Estimated by a model fitted to DFT

A pair made of an O-for-N substitution and a vanadium interstitial in wurtzite GaN was studied in surrogate DFT-HSE06 (remark: shallow levels aren't counted), where its transition level above valence band (+4/+3) equals 0.59 eV. Within ML-predicted DFT-HSE06, the Be–In complex (Be_Hf–In_Hf) in m-HfO2 (remark: shallow levels aren't counted) is found to have a transition level above valence band (+1/0) of 0.64 eV. A pair made of a vanadium-for-Si substitution and a vanadium-for-Si substitution in 4H-SiC (P63mc) was studied in estimated DFT-HSE06 (remark: shallow levels aren't counted), where its transition level above valence band (-1/-2) equals 2.59 eV. The Nb–S complex (Nb_Al–S_O) in alpha-Al2O3 (R-3c) was studied in ML-predicted DFT-HSE06 (remark: shallow levels aren't counted), where its transition level above valence band (+1/0) equals 4.97 eV. Within ML-estimated DFT-HSE06, the C–Fe complex (C_As–Fe_i) in zinc-blende GaAs (F-43m) (remark: shallow levels aren't counted) is found to have a transition level above valence band (0/-1) of 1.14 eV. Fe on Zn's site next to Ti on Zn's site in wurtzite ZnO (P63mc) was studied in ML-DFT-HSE06 (remark: shallow levels aren't counted), where its transition level above valence band (+2/+1) equals 2.29 eV.